Machine-learning estimates, not calculations

Within ML-HSE06 hybrid DFT, the Ca_{Ge}–C_{i} center in Ge (remark: shallow levels aren't counted) is found to have a transition level ε(+/0) measured from the VBM of 0.08 eV. Within estimated HSE06 hybrid DFT, the B_{La}–La_{O} center in hexagonal La2O3 [P-3m1] is found to have a pairing energy (B_{La}^{2-} + La_{O}^{-} ⇌ (B_{La}–La_{O})^{3-}, positive = bound) of 2.53 eV. Within surrogate HSE06 hybrid DFT, the complex formed by B on the Zn site and Fe on the Zn site in cubic ZnTe is found to have a pairing energy (B_{Zn}^{+} + Fe_{Zn}^{0} ⇌ (B_{Zn}–Fe_{Zn})^{+}, positive = bound) of 0.16 eV. Within ML-r2SCAN meta-GGA, H_{i} migration in anatase TiO2 [I4_1/amd] (-1 charge state) is found to have a migration barrier of 0.69 eV. La on Al's site next to Y on Al's site in wurtzite AlN [P63mc] was studied in ML-estimated HSE06 hybrid DFT, where its pairing energy (neutral defects, positive = bound) equals -0.04 eV. Within ML-estimated HSE06 hybrid DFT, the Sb_{C}–Fe_{i} center in 4H-SiC (remark: shallow levels aren't counted) is found to have a transition level ε(2+/+) measured from the VBM of 1.53 eV. Within ML-estimated HSE06 hybrid DFT, the S_{O}–Si_{O} center in ZnO is found to have a pairing energy (E_F = E_v + E_g/2, positive = bound) of 0.32 eV. The K_{Hf}–S_{O} center in monoclinic HfO2 [P2_1/c] was studied in ML-predicted HSE06 hybrid DFT, where its pairing energy (K_{Hf}^{-} + S_{O}^{2+} ⇌ (K_{Hf}–S_{O})^{+}, positive = bound) equals 4.12 eV.